These calculated values have been blurred a little, so none is exact

approximate HSE06 hybrid DFT predicts that C_i-C_i in 4H-SiC has a transition level above valence band (+1/0) of 1.23 eV.

approximate HSE06 hybrid DFT gives C on N's site next to Y on Al's site in wurtzite AlN (P63mc) a transition level above valence band (+3/0) of 0.68 eV.

approximate HSE06 hybrid DFT gives Sn on Ga's site next to a vacancy of Ga in wurtzite GaN (P63mc) a transition level above valence band (-1/-2) of 1.88 eV.

approximate HSE06 hybrid DFT predicts that K migration by the interstitial mechanism in HfO2 (P21/c) (monoclinic, charge +1) has a migration barrier (along [0 1 0]) of 2.46 eV.

approximate HSE06 hybrid DFT predicts that B_Si-Ge_Si in quartz (SiO2) (P3_221) has a transition level above valence band (0/-1) of 2.04 eV.

approximate HSE06 hybrid DFT predicts that Si_Al-Ti_Al in corundum (Al2O3) has a transition level above valence band (-2/-3) of 8.12 eV.

approximate HSE06 hybrid DFT predicts that a vacancy of Ge next to interstitial O in zinc-blende SiGe (F-43m) (an ordered alloy) (remark: v_Ge–O_i(-2) can rearrange into a lower defect; the host may rearrange around v_Ge–O_i(-2); v_Ge–O_i can rearrange into a lower defect; v_Ge(-2) can rearrange into a lower defect) has a binding energy (positive if they attract) (v_Ge(-2) + O_i(0) → v_Ge–O_i(-2)) of 2.42 eV.

approximate HSE06 hybrid DFT gives Ca_Ga-Zr_Ga in β-Ga2O3 (C2/m) a binding energy (positive if they attract) (between neutral defects) of 3.8 eV.